Machine-learning estimates, not calculations

compound	space group	case	functional	remark	result
silicon	-	complex of an extra, interstitial Cr atom and a Cr interstitial	estimated HSE06	shallow levels aren't counted	transition level above valence band (+1/0) 0.99 eV
diamond	-	substitutional O on the C site immediately neighbouring K substituting for C	ML-estimated HSE06	-	binding energy (positive if they attract) (Fermi level at mid-gap) 6.47 eV
hafnon, HfSiO4	-	Al on Si's site next to C on O's site	ML-predicted HSE06	shallow levels aren't counted	position of the -2/-3 level above the VBM 4.53 eV
monoclinic HfO2	-	N on O's site next to Te on O's site	estimated HSE06	-	binding energy for N_O(+3) + Te_O(+4) → N_O–Te_O(+7) 0.76 eV
InGaZnO4	P2/m	B_Ga-Nb_Ga pair, an ordered alloy	ML-HSE06	-	neutral binding energy 0.31 eV
zinc-blende GaP	-	As_P-V_P pair in the +3 charge state	ML-r2SCAN	-	energy barrier for diffusion (excluding formation) 2.36 eV
litharge-type SnO	-	Ta in interstitial configuration in the +1 charge state	ML-predicted r2SCAN	-	diffusion barrier 1.17 eV
zinc-blende BAs	-	La on B's site next to S on As's site	surrogate HSE06	-	pair binding energy (La_B(0) + S_As(+1) → La_B–S_As(+1)) 0.81 eV
β-gallium sesquioxide	C2/m	interstitial O adjacent to vanadium in an interstitial position	estimated hybrid DFT (HSE06)	-	binding energy E$_b$ (($\mathrm{O_{i}}$-$\mathrm{vanadium_{i}}$)$^{•••}$ formed from $\mathrm{O_{i}}^{×}$ + $\mathrm{vanadium_{i}}^{•••}$, energy released on pairing) 0.54 eV
β-Si3N4	-	Cd on Si's site next to interstitial Be	ML-estimated HSE06	shallow levels aren't counted	position of the 0/-2 level above the VBM 4.74 eV
SiC	-	Ca_Si–V_Si complex in charge state +2, 4H	ML-r2SCAN	-	energy barrier for diffusion (excluding formation) 4.85 eV
α-Al2O3	-	single Cu atom replacing Al immediately neighbouring the Ge_Al substitutional defect	ML-predicted HSE06	-	binding energy (positive if they attract) (Fermi level at the valence band's top) -0.45 eV